Task: estimate the ML-r²SCAN with HSE06 band edges result for La vacancy in LaLu3O6 (Ia-3) (remark: further charges may be stable).
Answer: (+/0) defect level above the top of the valence band 0.94 eV